A fitted model's guesses for real and hypothetical materials (not calculations).

Calculations on a dilute Al solute in Ni in P63/mmc with ML-DFT-r2SCAN yield a heat of solution from its element of -1.49 eV.

Calculations on a dilute Cr solute in Bi in P4132 with ML-DFT-r2SCAN yield a heat of solution from its element of 1.30 eV.

Calculations on a dilute Nb solute in Ru in P63/mmc with ML-DFT-r2SCAN yield a heat of solution from its element of -0.55 eV.

With ML-DFT-r2SCAN, we obtain for an isolated La solute atom in Mg in P6<sub>3</sub>/mmc, no. 194 a heat of solution from its element of 0.39 eV.

Calculations on an isolated Cu solute atom in Fe in P6<sub>3</sub>/mmc, no. 194 with ML-DFT-r2SCAN yield a heat of solution from its element of 0.43 eV.

Calculations on an isolated Si solute atom in W with ML-DFT-r2SCAN yield a heat of solution from its element of 0.53 eV.

With ML-DFT-r2SCAN, we obtain for a dilute Te solute in Ge in I4/mmm a heat of solution from its element of 0.65 eV.

With ML-r2SCAN+rVV10, we obtain for an isolated Ca solute atom in P in Cmce, no. 64 a heat of solution from its element of -0.87 eV.